Estimates, from a fitted model

ML-estimated band gap [electron volts]:
Cd2 Cs6 Mg3 Se26 Sn9 is 2.01
Ag2 P2 S9 Sc2 is 2.31
CaAlS$_{0.5}$Te$_{1.5}$ is 1.96
Zn$_{0.97}$Hg$_{0.03}$S (P6$_{3}$mc) is 3.38
CuLiO$_{4}$Sb$_{0.05}$V$_{0.95}$ (Imma) is 2.16
Ge$_{0.53}$Pb$_{0.47}$O$_{2}$ is 2.31
NaBi(FSe3)2 is 1.47
Gd1 O8 P2 Rb3 is 6.61
Sb$_{2}$Te$_{1.9}$O$_{1.1}$ is 0.65
Ag1 Li1 Se1 is 1.22
Li$_{1.97}$K$_{0.03}$SnTeO$_{6}$ is 4.04
Rb$_{3}$Sb$_{2}$I$_{4.5}$Br$_{4.5}$ is 2.12
Al$_{0.93}$B$_{0.07}$N is 5.90
S$_{0.03}$O$_{0.97}$ is 3.48
AlAs$_{0.98}$N$_{0.02}$ is 2.09
Nb1 Nd1 O6 Sr2 is 3.88
Na0.96Cs0.04HF2 (R-3m) is 10.27
KSmGeS4 is 3.10
Cu$_{1.96}$Zn$_{0.99}$Ti$_{0.21}$Ge$_{0.07}$Si$_{0.74}$Se$_{4}$ is 1.77
In2 Sn1 Te3 is 0.46
B16 Mg3 O28 Rb2 is 6.94
Hg1 K1 S6 Y1 Zn3 is 2.61
Ta4O9Br8 is 2.26
In$_{0.6}$Ga$_{0.4}$P is 1.84